Estimates, from a fitted model

Each compound, then its ML-estimated total thermal conductivity [W/(cm K)]
CsBiSi₂: 0.0170
ordered Mn₂Sn₀.₇₅Si₀.₂₅: 0.054
Si₂Te₅: 0.0158
Li₂SiS₃: 0.0429
BrO (space group F-43m): 0.0254
Cs₂LiBiCl₆ (space group Fm3̄m): 0.00396
LaZr3F15: 0.0216
Ca₁.₀₀₈Mg₀.₉₂₅Mn₀.₀₀₃Fe₀.₀₀₅Ni₀.₀₅₉C₂O₆: 0.056